Properties predicted by machine learning (not calculations):

Within ML-r2SCAN+rVV10, Fm-3m NaCl(100) on Fm-3m Au(100), fit 4 (remark: this method failed a lab check) is found to have a work of separation of 0.48 J/m^2.
Within ML-r2SCAN+rVV10, YH2(111) (Fm-3m) on a ZnTe(100) (F-43m) substrate (remark: this method failed a lab check) is found to have a work of separation of 0.99 J/m^2.
Co2Si(001) (Pnma) on a BiOCl(001) (P4/nmm) substrate was studied in ML-r2SCAN+rVV10 (remark: this method failed a lab check), where its work of separation equals 0.49 J/m^2.
Within ML-r2SCAN+rVV10, Ba4As2O(001) (I4/mmm) on a ZnSe(110) (F-43m) substrate, lattice match 2 (remark: this method failed a lab check) is found to have a work of separation of 0.63 J/m^2.
I41/amd Sn(100) on I4/m Hf5Te4(110), fit 2 was studied in ML-r2SCAN+rVV10 (remark: this method failed a lab check), where its work of separation equals 0.93 J/m^2.
P6/mmm TiB2(10-12) on Pca21 ZrO2(110) was studied in ML-r2SCAN+rVV10 (remark: this method failed a lab check), where its work of separation equals 2.83 J/m^2.
Within ML-r2SCAN+rVV10, Pnma Sb2S3(100) on Fm-3m BaSe(100), fit 2 (remark: this method failed a lab check) is found to have a work of separation of 0.33 J/m^2.
Within ML-r2SCAN+rVV10, Pm-3m KZnF3(110) on Pnma WO3(100) (remark: this method failed a lab check) is found to have a work of separation of 0.48 J/m^2.
Fm-3m Co2FeAl(110) on C2/m Ga2O3(100) was studied in ML-r2SCAN+rVV10 (remark: this method failed a lab check), where its work of separation equals 1.14 J/m^2.
Im-3m Mo(111) on P21/m Y2S3(10-1) was studied in ML-r2SCAN+rVV10 (remark: this method failed a lab check), where its work of separation equals 1.81 J/m^2.
Ir2P(100) (Fm-3m) on an AgLaOS(001) (P4/nmm) substrate was studied in ML-r2SCAN+rVV10 (remark: this method failed a lab check), where its work of separation equals 2.39 J/m^2.
PbSe(100) (Fm-3m) on a Cu2CdSiTe4(103) (I-42m) substrate was studied in ML-r2SCAN+rVV10 (remark: this method failed a lab check), where its work of separation equals 0.46 J/m^2.
CdF2(111) (Fm-3m) on a CaS(100) (Fm-3m) substrate was studied in ML-r2SCAN+rVV10 (remark: this method failed a lab check), where its work of separation equals 0.90 J/m^2.
Al2O3(0001) (R-3c) on a RuAl(110) (Pm-3m) substrate, lattice match 2 was studied in ML-r2SCAN+rVV10 (remark: this method failed a lab check), where its work of separation equals 1.57 J/m^2.
V8N(210) (P42/mnm) on a Mg2GeO4(111) (Fd-3m) substrate was studied in ML-r2SCAN+rVV10 (remark: this method failed a lab check), where its work of separation equals 4.02 J/m^2.
Within ML-r2SCAN+rVV10, Sb2Te3(0001) (R-3m) on a CdCN2(01-12) (R-3m) substrate (remark: this method failed a lab check) is found to have a work of separation of 0.33 J/m^2.
Within ML-r2SCAN+rVV10, R-3m CdCN2(01-12) on Fm-3m Ag(111) (remark: this method failed a lab check) is found to have a work of separation of 0.91 J/m^2.
C2/c BiVO4(11-1) on Cmcm CrB(010) was studied in ML-r2SCAN+rVV10 (remark: this method failed a lab check), where its work of separation equals 2.21 J/m^2.
Within ML-r2SCAN+rVV10, CdF2(111) (Fm-3m) on a LiO(10-12) (P63/mmc) substrate (remark: this method failed a lab check) is found to have a work of separation of 1.25 J/m^2.
Within ML-r2SCAN+rVV10, SnF4(001) (I4/mmm) on a TiN(100) (Fm-3m) substrate, lattice match 2 (remark: this method failed a lab check) is found to have a work of separation of 1.68 J/m^2.
Ni3P(100) (I-4) on a FePt(001) (P4/mmm) substrate was studied in ML-r2SCAN+rVV10 (remark: this method failed a lab check), where its work of separation equals 4.23 J/m^2.
AlF3(10-14) (R-3c) on a Ti(10-11) (P63/mmc) substrate was studied in ML-r2SCAN+rVV10 (remark: this method failed a lab check), where its work of separation equals 2.06 J/m^2.
Cmc21 Ag2GeS3(100) on R-3m Sb(01-15), fit 4 was studied in ML-r2SCAN+rVV10 (remark: this method failed a lab check), where its work of separation equals 0.36 J/m^2.
YSi2(103) (I41/amd) on a Cr3C2(001) (Pnma) substrate was studied in ML-r2SCAN+rVV10 (remark: this method failed a lab check), where its work of separation equals 3.32 J/m^2.
CaHCl(001) (P4/nmm) on a HfN(100) (Fm-3m) substrate was studied in ML-r2SCAN+rVV10 (remark: this method failed a lab check), where its work of separation equals 0.61 J/m^2.
Within ML-r2SCAN+rVV10, F-43m BeTe(100) on P-4m2 InGaP2(001) [zincblende (100)] (remark: this method failed a lab check) is found to have a work of separation of 1.71 J/m^2.
TiSi(210) (Pnma) on an Ac(100) (Fm-3m) substrate was studied in ML-r2SCAN+rVV10 (remark: this method failed a lab check), where its work of separation equals 1.91 J/m^2.
Ti4O5(001) (I4/m) on a Na2PtO2(011) (Immm) substrate was studied in ML-r2SCAN+rVV10 (remark: this method failed a lab check), where its work of separation equals 1.38 J/m^2.
I-42d CuInSe2(110) on P-3m1 SrMg2Sb2(0001) was studied in ML-r2SCAN+rVV10 (remark: this method failed a lab check), where its work of separation equals 0.78 J/m^2.
SrF2(111) (Fm-3m) on an OsAl2(001) (I4/mmm) substrate was studied in ML-r2SCAN+rVV10 (remark: this method failed a lab check), where its work of separation equals 0.87 J/m^2.
AuSn(10-11) (P63/mmc) on a GaP(110) (F-43m) substrate was studied in ML-r2SCAN+rVV10 (remark: this method failed a lab check), where its work of separation equals 1.12 J/m^2.
Within ML-r2SCAN+rVV10, Pnma GeS(100) on F-43m SiC(110) (remark: this method failed a lab check) is found to have a work of separation of 1.43 J/m^2.